SrHf5Nb2S14O2 [C2/c], (31-1) surface / ML-r2SCAN meta-GGA / surface energy: 0.37 J/m2